Be solute in hcp Co at 650 K
functional: ML-r2SCAN meta-GGA
free energy of solute segregation to grain boundaries: -0.28 eV

glassy Ga₂₇.₄Sn₄.₁Zr₃W₂.₆O₆₃
functional: ML-r2SCAN+rVV10
remark: a learned potential made the glass
ΔE_form: -2.13 eV/atom

junction between CdₓMg₁₋ₓTe (x = 0.75) and CdₓMg₁₋ₓTe (x = 0.125), pseudomorphic on CdTe(001)
functional: ML-HSE06 with spin–orbit coupling
remark: this method failed a lab check
conduction-band offset (Cd₀.₁₂₅Mg₀.₈₇₅Te minus Cd₀.₇₅Mg₀.₂₅Te): 0.63 eV

V₄Ga₂Te (I4₁/amd)
functional: ML-r2SCAN+rVV10
bulk modulus B: 103 GPa

AcHfAl₃Pd₂ (Fm-3m)
functional: ML-r2SCAN meta-GGA
ΔHf: -0.66 eV/atom

Cd(NH₃)CO₃ (Pna2₁), Li dopant on a Cd site (LiCd)
functional: ML-HSE06 hybrid DFT
remark: further charges may be stable
acceptor ionization energy (0/-1): 0.93 eV

Pd(001)/B-ended Ta₂B(001) (CuAl2 type) stack
functional: ML-r2SCAN+rVV10
remark: this method failed a lab check
work of interfacial separation per unit area: 4.90 J/m^2

glassy Si₁₅.₅Hf₁₅.₅La₂.₇O₆₆.₂
functional: ML-r2SCAN with HSE06's shift
remark: a learned potential made the glass; this method failed a lab check
predicted optical gap E_opt from Tauc extrapolation: 6.03 eV

LiPtZn2 (Pbam)
functional: ML-r2SCAN+rVV10
bulk modulus B: 116 GPa

tetragonal strontium magnesium tungstate, N dopant on an O site (NO)
functional: ML-r2SCAN with HSE06 band edges
remark: further charges may be stable
(+1/0) CTL above the VBM: 1.61 eV

TiN(001)/BaWO₄(001) (scheelite type) stack
functional: ML-r2SCAN+rVV10 with HSE06 band edges
barrier height ΦBn: 1.02 eV

Al₂TeSe₂(010) surface (Cc)
functional: ML-r2SCAN meta-GGA
E_vac − E_VBM: 5.73 eV

Pd in Au at 550 K
functional: ML-r2SCAN meta-GGA
free energy of solute segregation to grain boundaries: -0.06 eV

Sc₅SiSe₅ (C2/m), neutral Se monovacancy (VSe), Se-rich
functional: ML-r2SCAN meta-GGA
E_form: 4.25 eV

PdRuGe(122) surface (Pmm2)
functional: an ML model of the study of adsorption in HSE06 (starting from r2SCAN's structures)
E_ads(H) from HSE06: -0.73 eV

Co₁₆Cu₁₅Ni₂₄(101) surface (Ibam)
functional: ML-RPBE
ΔE_OH* (RPBE): -0.17 eV

Y3Lu5O12 (I212121)
functional: ML-r2SCAN and HSE06
static dielectric constant κ: 12.4

SnNb(BiO4)2 (C2/m)
functional: ML-r2SCAN meta-GGA
predicted band gap Eg: 0.00 eV

La₂Ir₁₇ (R-3m)
functional: ML-r2SCAN meta-GGA
electrical resistivity at 300 K: 78 micro-ohm cm

LiBa₂GaS₄ (P2₁/m)
functional: ML-r2SCAN meta-GGA
remark: without LO-TO splitting
highest-frequency Γ mode without LO–TO splitting: 422 cm⁻¹

Cs₂MgI₄ (I4/mmm)
functional: ML-r2SCAN+rVV10
electron effective mass m*: 0.40 m_0

cubic PbTe(100)/cubic Mg₃NF₃(100) junction
functional: ML-r2SCAN+rVV10 with HSE06 band edges
valence-band offset (PbTe minus Mg₃NF₃): 2.08 eV

calcium pentafluoroaluminate (P2₁2₁2₁)
functional: ML-HSE06 hybrid DFT
predicted band gap Eg: 9.86 eV

junction between β-(AlₓGa₁₋ₓ)₂O₃ (x = 0.375) and β-AlGaO₃, pseudomorphic on β-Al₀.₂₅In₀.₂₅Ga₁.₅O₃(010)
functional: an ML model of a dielectric-dependent hybrid with spin–orbit coupling
remark: this method failed a lab check
valence-band offset (β-Al₀.₇₅Ga₁.₂₅O₃ minus β-AlGaO₃): 0.03 eV

glassy Zn₄₂Mg₈O₅₀
functional: ML-r2SCAN+rVV10
remark: a learned potential made the glass
gravimetric density: 5.09 g/cm³

Tl₃AlBr₆ (Cmc2₁)
functional: ML-r2SCAN+rVV10
ΔHf: -1.07 eV/atom

Ce₂Rh₆Si (Fm-3m)
functional: ML-r2SCAN, quasi-harmonic to first order
average linear CTE at 300 K (r2SCAN): 9.5 ppm/°C

amorphous Si19Te59Se22
functional: an ML model of a learned potential
specific mass: 4.54 g/cm³

junction between In₀.₁₈₇₅Ga₀.₈₁₂₅As₀.₂₅Sb₀.₇₅ and In₀.₃₇₅Al₀.₃₁₂₅Ga₀.₃₁₂₅As, pseudomorphic on GaSb(001)
functional: ML-HSE06 with spin–orbit coupling
remark: this method failed a lab check
valence-band offset (In₀.₁₈₇₅Ga₀.₈₁₂₅As₀.₂₅Sb₀.₇₅ minus In₀.₃₇₅Al₀.₃₁₂₅Ga₀.₃₁₂₅As): 0.44 eV

junction between ZnSe₁₋ₓTeₓ (x = 0.1875) and In₀.₇₅Al₀.₂₅As₀.₇₅P₀.₂₅, pseudomorphic on InP(001)
functional: ML-HSE06 with spin–orbit coupling
remark: this method failed a lab check
conduction-band offset (In₀.₇₅Al₀.₂₅As₀.₇₅P₀.₂₅ minus ZnSe₀.₈₁₂₅Te₀.₁₈₇₅): -0.34 eV

lanthanum orthotellurate(10-1) surface (P2₁/c), from the bulk band edges
functional: ML-HSE06 hybrid DFT
E_vac − E_VBM: 7.34 eV

glassy Hf₂₄.₅Na₁₇.₇O₅₇.₈
functional: ML-r2SCAN with HSE06's shift
remark: a learned potential made the glass; this method failed a lab check
predicted optical gap E_opt from Tauc extrapolation: 5.38 eV